Estimates for ideal, clean interfaces

α-Ga(111) deposited on fcc Cu(111) by estimated r²SCAN+rVV10 -> work of separation per unit area 2.49 J/m²
face-centered cubic Al(100) deposited on orthorhombic PtSi(101) by estimated r²SCAN+rVV10 -> work of separation per unit area 2.58 J/m²
tetragonal HgI2(001) deposited on tetragonal MnF2(100) by estimated r²SCAN+rVV10 -> work of separation per unit area 0.2 J/m²
Sc(0001) coating on diamond-type C(001) by estimated r²SCAN+rVV10 (remark: this method failed its lab check) -> interface separation energy 4.77 J/m²
Os(0001) coating on LaScO3(010) by estimated r²SCAN+rVV10 (remark: this method failed a lab check: a work of adhesion's change between two substrates) -> interface separation energy 1.47 J/m²
Rh(111) on CaMoO4(001) (scheelite structure) by estimated r²SCAN+rVV10 (remark: this method failed a lab check: a work of adhesion's change between two substrates) -> interface separation energy 1 J/m²
L12 VRh3(100) deposited on cubic TbHg(110) by estimated r²SCAN+rVV10 -> work of separation per unit area 3.54 J/m²
hexagonal YCu5(10-10) deposited on body-centered cubic Nb(110) by estimated r²SCAN+rVV10 -> work of separation per unit area 3.23 J/m²
tetragonal HfSiS(001) deposited on rock-salt NbN(100) by estimated r²SCAN+rVV10 -> work of separation per unit area 1.11 J/m²
cubic Yb(100) deposited on tetragonal BaNb4O6(001) by estimated r²SCAN+rVV10 -> work of separation per unit area 1.88 J/m²
WC-type ZrTe(10-11) deposited on cubic YPt3(111) by estimated r²SCAN+rVV10 -> work of separation per unit area 3.28 J/m²
face-centered cubic Pd(100) deposited on tetragonal ZnSnAs2(110) by estimated r²SCAN+rVV10 (remark: this method failed a lab check: work of separation) -> work of separation per unit area 2.97 J/m²